ML-r2SCAN gives In2VTi6 in P-62m, no. 189 a largest spin magnetic moment in an atom-centered sphere of 1.19 μ_B.